Estimated by a model fitted to DFT

ML-estimated HSE06 gives interstitial Cl directly beside the La_Ga substitutional defect in α-GaN a binding energy in the neutral charge state of 0.49 eV.
ML-HSE06 gives substitutional Sr on the Si site in the first coordination shell of substitutional Nb on the Si site in α-quartz SiO2 [P3221] a binding energy of the pair in charge state -2 of 0.47 eV.
ML-HSE06 predicts that the B-on-Ga substitution directly beside N at a site normally held by O in β-Ga2O3 (remark: shallow levels aren't counted) has an energy of the +3/+2 transition above the valence band top of 1.42 eV.
ML-HSE06 predicts that Nb_Be + V_Be complex in the +1 charge state in BeO [P63mc] (wurtzite) has a diffusion barrier of 2.65 eV.
estimated HSE06 gives iron at an aluminum site next to a silicon atom occupying an aluminum site in wurtzite AlN a fixed-charge binding energy for Fe_Al(0) + Si_Al(+1) → Fe_Al–Si_Al(+1) of 0.04 eV.
surrogate HSE06 predicts that the Ni_i defect directly beside substitutional Ag on the Si site in diamond cubic Si [Fd-3m] has a binding energy with pair and constituents neutral of 0.8 eV.
ML-predicted HSE06 gives a complex of the O-on-Zr substitution and Na occupying one Zr site at nearest-neighbour separation in m-ZrO2 a binding energy (positive if they attract) (Na_Zr(-3) + O_Zr(-4) → Na_Zr–O_Zr(-7)) of -1.14 eV.
surrogate r2SCAN gives Mn hopping via vacancies in C [Fd-3m] (diamond-cubic, on C's site, paired with a vacancy of C, charge -1) a migration barrier of 7.14 eV.
ML-estimated HSE06 gives the F_N substitutional defect immediately neighbouring substitutional Cu on the B site in bulk hexagonal BN (remark: shallow levels aren't counted) a -1/-2 level, VBM-referenced of 5 eV.
estimated HSE06 gives the Ca_Ga-Si_As pair in cubic GaAs a binding energy (positive if they attract) (between neutral defects) of 0.14 eV.
ML-estimated r2SCAN gives the Cl interstitial [+1] in MgO (rock-salt) an activation energy for migration of 1.47 eV.
ML-HSE06 predicts that P in place of one Y atom next to an extra, interstitial Cl atom in bixbyite Y2O3 (remark: shallow levels aren't counted) has a transition level below conduction band (+1/-1) of 1.7 eV.
ML-predicted HSE06 gives B on Zn's site next to Cu on Zn's site in wurtzite ZnO (remark: shallow levels aren't counted) an energy of the +1/0 transition above the valence band top of 2.25 eV.
ML-predicted HSE06 predicts that Cl on P's site next to Se on P's site in zinc-blende InP has a complex binding energy with E_F at mid-gap of -0.52 eV.
ML-HSE06 predicts that migration of interstitial S in CaF2 [Fm-3m] (fluorite-type, charge +2) has a migration enthalpy of 1.41 eV.
ML-HSE06 gives the Ge_Si-Nb_C pair in 4H-SiC a binding energy (positive if they attract) (Ge_Si(0) + Nb_C(+1) → Ge_Si–Nb_C(+1)) of 0.1 eV.
estimated HSE06 predicts that a vacancy on the Hf sublattice and a vacant Hf site on neighbouring sites in Hf0.5Zr0.5O2 in hafnia's polar orthorhombic form, with Hf and Zr in alternate (001) planes has a fixed-charge binding energy (q = -4) of 1.05 eV.
estimated HSE06 predicts that substitutional S on the O site immediately neighbouring the O vacancy in bixbyite In2O3 (remark: shallow levels aren't counted) has an energy of the +8/+4 transition above the valence band top of 0.23 eV.
ML-estimated HSE06 gives the Fe_W-Zr_W complex in 2H-WSe2 a binding energy of the complex formed via Fe_W(0) + Zr_W(-1) → Fe_W–Zr_W(-1) of 0.15 eV.
ML-predicted r2SCAN predicts that Br(i)^+1 in SnO (tetragonal) has a migration energy of 0.68 eV.
surrogate HSE06 gives magnesium replacing an aluminum atom paired with a potassium atom at an interstitial site in alpha-Al2O3 (remark: shallow levels aren't counted) a ε(+2/+1) referenced to the valence band edge of 0.14 eV.
surrogate r2SCAN gives Mo in interstitial configuration in charge state 0 in zinc-blende ZnS a migration energy of 1.12 eV.
ML-HSE06 predicts that an extra Be atom between lattice sites adjacent to a vacancy left by a missing W atom in bulk 2H-WS2 (remark: shallow levels aren't counted) has a (0/-1) level measured from the valence band maximum of 0.52 eV.
estimated HSE06 predicts that mobile interstitial C [-1] in Ge (diamond-cubic) has a migration energy of 0.65 eV.
estimated HSE06 predicts that P substituting for Te and substitutional N on the Te site on neighbouring sites in zinc-blende CdTe has a binding energy (positive if they attract) (N_Te(-1) + P_Te(-1) → N_Te–P_Te(-2)) of -0.18 eV.
estimated HSE06 predicts that a complex of Cr at an interstitial site and Si on the Sn sublattice at nearest-neighbour separation in rutile SnO2 has a neutral complex dissociation energy of 0.78 eV.
estimated HSE06 predicts that titanium in place of one zinc atom next to an iron atom at an interstitial site in zinc-blende ZnSe has a binding energy associated with Ti_Zn(0) + Fe_i(0) → Ti_Zn–Fe_i(0) of 0.32 eV.
ML-predicted HSE06 gives F replacing a Ge atom next to interstitial O in SiGe, ordered as zinc blende (the real alloy is random) (remark: shallow levels aren't counted) a location of ε(+2/+1) above the valence band edge of 0.11 eV.
ML-predicted HSE06 gives mobile interstitial S in charge state -2 in ZnTe [F-43m] (zinc-blende) a hopping barrier for long-range diffusion of 1.33 eV.
ML-estimated HSE gives interstitial vanadium complexed with a Si substitutional on Hf in baddeleyite-type hafnium oxide (remark: shallow levels aren't counted) a charge-state transition level (0/-1) under the CBM of 1.25 eV.
ML-estimated r2SCAN predicts that the vanadium–vacancy pair moving on the N sublattice in rock salt zirconium nitride has a migration barrier of 3.71 eV.
ML-predicted HSE06 gives B on Si's site next to Zr on O's site in zircon-type ZrSiO4 a neutral complex dissociation energy of 4.9 eV.